Surrogate-model predictions

Compound, Functional, Remark, Ideal work of separation [J/m²]
Al (111)/PbF2 (110), ML-predicted r2SCAN+rVV10, this method failed a lab check: a work of adhesion's change between two substrates, 0.8
Ba (110)/BaO-terminated BaSnO3 (001), ML-predicted r2SCAN+rVV10, this method failed a lab check: a work of adhesion's change between two substrates, 0.9
Pnma YCuS2(100) on Fd-3m Si(100), ML-predicted r2SCAN+rVV10, -, 1.2
cubic BeS (111)B grown on trigonal CaZn2As2 (0001), ML-predicted r2SCAN+rVV10, -, 1
tetragonal BaS3 (100) grown on tetragonal HfO2 (001), ML-predicted r2SCAN+rVV10, -, 0.7
R-3m Y2C(0001) on P6/mmm NbAu2(10-11), ML-predicted r2SCAN+rVV10, -, 3.3
hexagonal Pd2Si (0001) grown on rhombohedral Bi2GeTe4 (0001), ML-predicted r2SCAN+rVV10, this method failed a lab check: work of separation, 1
orthorhombic Pd7Se4 (010) grown on orthorhombic Mo2C (010), ML-predicted r2SCAN+rVV10, -, 3.6
Fe(110) on V-ended V3Si(001) (A15 structure), ML-predicted r2SCAN+rVV10, "this method has passed no lab check, and failed one on pairs that react", 4.9
orthorhombic SrSn (010) grown on L12 ThRh3 (110), ML-predicted r2SCAN+rVV10, -, 2.4
cubic V3Sb (110) grown on B2 YAg (110), ML-predicted r2SCAN+rVV10, -, 3.3
cubic AgCl (100) grown on skutterudite IrAs3 (100), ML-predicted r2SCAN+rVV10, -, 0.7